YCu3O3 (P-31m) by ML-r²SCAN → electron-polaron binding energy E_b 55 meV
Be3CaO4 (Pmmm, No. 47) by ML-r²SCAN → electron-polaron binding energy E_b 202 meV
HfCaGe2O7 (C2, No. 5) by ML-r²SCAN → electron-polaron binding energy E_b 145 meV
ScSrAsO (P6_3mc, No. 186) by ML-r²SCAN → electron-polaron binding energy E_b 50 meV
SrLa2O4 (Fd-3m) by ML-r²SCAN → electron-polaron binding energy E_b 147 meV
Al2Mg2Se5 (P-3m1, No. 164) by ML-r2SCAN+rVV10 and r2SCAN → electron-polaron binding energy E_b 27 meV
CuCa2O2Cl (R-3m, No. 166) by ML-r²SCAN → electron-polaron binding energy E_b 130 meV
La5As2O10Cl (R3) by ML-r²SCAN → electron-polaron binding energy E_b 211 meV
Al2CaAs2O7 (R32, No. 155) by ML-r²SCAN → electron-polaron binding energy E_b 254 meV
Ga5Rb3As14 (P23, No. 195) by ML-r2SCAN+rVV10 and r2SCAN → electron-polaron binding energy E_b 7 meV
Na2SrSiSe4 (I222, No. 23) by ML-r2SCAN+rVV10 and r2SCAN → electron-polaron binding energy E_b 47 meV
Mg3BeO4 (Pm-3m) by ML-r²SCAN → electron-polaron binding energy E_b 169 meV
Ni4Ti2RuSb4 (I-42m, No. 121) by ML-r²SCAN → electron-polaron binding energy E_b 11 meV
BiKTe2 (C2/c, No. 15) by ML-r2SCAN+rVV10 and r2SCAN → electron-polaron binding energy E_b 16 meV
Ga2TmLaO6 (Pmc2_1, No. 26) by ML-r²SCAN → electron-polaron binding energy E_b 122 meV
Eu2FrBr5 (I4/mcm, No. 140) by ML-r2SCAN+rVV10 and r2SCAN → electron-polaron binding energy E_b 53 meV
GaMgB3O7 (Cmme, No. 67) by ML-r²SCAN → electron-polaron binding energy E_b 199 meV
CaAg2SiSe2S2 (C2) by ML-r²SCAN → electron-polaron binding energy E_b 27 meV
Ta2HfThN6 (Pmc2_1, No. 26) by ML-r²SCAN → electron-polaron binding energy E_b 72 meV
CrCsO3Cl (P2_1/c, No. 14) by ML-r²SCAN → electron-polaron binding energy E_b 258 meV
Cs2SeO4 (Pnma, No. 62) by ML-r²SCAN → electron-polaron binding energy E_b 119 meV
CdBr2 (P-3m1) by ML-r2SCAN+rVV10 and r2SCAN → electron-polaron binding energy E_b 34 meV
Th3Sr2O8 (P6_3mc, No. 186) by ML-r²SCAN → electron-polaron binding energy E_b 161 meV
WAl2O6 (P4_2/mnm, No. 136) by ML-r²SCAN → electron-polaron binding energy E_b 225 meV
Ce3Cu3Sb4 (I-43d) by ML-r²SCAN → electron-polaron binding energy E_b 4 meV
CaSr2P2 (Ibam, No. 72) by ML-r2SCAN+rVV10 and r2SCAN → electron-polaron binding energy E_b 40 meV
PbMnO3 (Pbcn, No. 60) by ML-r²SCAN → electron-polaron binding energy E_b 96 meV
In4Tl3Te2AsS14 (P-1, No. 2) by ML-r2SCAN+rVV10 and r2SCAN → electron-polaron binding energy E_b 45 meV
Ga2GeTe (I-42d, No. 122) by ML-r2SCAN+rVV10 and r2SCAN → electron-polaron binding energy E_b 0 meV
RhAuS2 (R-3m, No. 166) by ML-r²SCAN → electron-polaron binding energy E_b 0 meV
NaLi2AcBi2 (P-3m1) by ML-r2SCAN+rVV10 and r2SCAN → electron-polaron binding energy E_b 11 meV
Ga3In4YCa3SrO16 (P-1, No. 2) by ML-r²SCAN → electron-polaron binding energy E_b 108 meV